Hf₃SnS₈ in P3̄m1, #164 / ML-r2SCAN+rVV10 / shear modulus G 23 GPa
HfAl2Ge in I-4m2, (112) surface / ML-r²SCAN / COOH adsorption energy (r2SCAN) -1.8 eV